Values estimated by a neural network (not calculations):

NaMgSb in P4/nmm, at 300 K by ML-r2SCAN+rVV10 => 100 × κC/(κP + κC) 4
PtBa3Se2 in Immm, at T = 300 K by ML-r2SCAN+rVV10 => 100 × κC/(κP + κC) 2
silver zinc phosphate (AgZnPO4) in I-4, at T = 300 K by ML-r2SCAN => 100 × κC/(κP + κC) 14
Ba2In4AsP3 in P3m1, at 300 K by ML-r2SCAN+rVV10 => 100 × κC/(κP + κC) 2
Sr2CuZnO2Se2 in P3m1, at 300 K by ML-r2SCAN => 100 × κC/(κP + κC) 3
V2La5O12 in C2, at T = 300 K by ML-r2SCAN+U => 100 × κC/(κP + κC) 20
SnZr2Er2O8 in Fd-3m, at T = 300 K by ML-r2SCAN => 100 × κC/(κP + κC) 39
SrB2W2O10 in P3, at T = 300 K by ML-r2SCAN => 100 × κC/(κP + κC) 15
Al2Ag2Se3S in C2, at T = 300 K by ML-r2SCAN+rVV10 => 100 × κC/(κP + κC) 21
Mn4C6N12S in I-43m, at T = 300 K by ML-r2SCAN => 100 × κC/(κP + κC) 9
AlSiTe3 in P-31m, at T = 300 K by ML-r2SCAN+rVV10 => 100 × κC/(κP + κC) 3
YTaO4 in P2/c, at 300 K by ML-r2SCAN => 100 × κC/(κP + κC) 5
TaTl3S4 in I-43m, at T = 300 K by ML-r2SCAN+rVV10 => 100 × κC/(κP + κC) 33
OsMgF6 in P-31c, at T = 300 K by ML-r2SCAN+U => 100 × κC/(κP + κC) 8
SbO2(OH)·H2O in Pc, at T = 300 K by ML-r2SCAN => 100 × κC/(κP + κC) 3
KAs(SO4)2 in P-3, at 300 K by ML-r2SCAN+U => 100 × κC/(κP + κC) 31